Estimates, from a fitted model

# ML-estimated static dielectric constant; ML-estimated formation enthalpy per atom [eV/at.]; ML-estimated volume per atom [Å³ per atom]; ML-estimated Debye temperature [kelvins]; ML-estimated thermal conductivity [W/(m K)]
Nd₀.₁₅Gd₀.₈₅AlO₃, 19 -3.71 10.6 600 4.74
Sr3GdLa3O9, 25 -3.49 16.8 360 1.29
NdReMoS₈, 12 -0.86 23 230 1.45
CaTa₄S₁₁, 26 -1.20 22 240 1.85
RbSmEuH₂O₂, 14 -2.03 17.3 270 2.12
Rb₂ReTeO₆, 11 -1.73 17.7 210 1.15
SrHf₀.₇Ti₀.₃O₃, 48 -3.61 13.1 480 3.66
Sr₃CrV₃O₁₂, 9 -2.85 14.3 400 2.00
RbZn₄As₃O₁₂, 8 -1.76 14.3 340 2.20
CsFe2I5, 6.9 -0.74 38 110 0.61
Fe0.8Ga0.2N, 20 -0.23 10.6 500 24.4
CeCrGeO5, 14 -2.76 12.2 480 3.48
Na0.96K0.04F, 5.2 -2.98 12.8 480 10.4
Mg₀.₉Cd₀.₁Ta₂O₆, 30 -3.08 11.4 500 4.52
Ba5NbAs3O15, 12 -2.66 16.2 320 1.59
barium gadolinium tantalum oxide, 39 -3.45 15.3 390 2.83